- junction between NaNbO3 and Ba0.5Ca0.5Sn0.75Ti0.25O3 grown on Ba0.5Ca0.5Sn0.75Ti0.25O3(001): an ML model of a dielectric-dependent hybrid+SOC (remark: this method failed a lab check) electron barrier from the first layer into the second 1.2 eV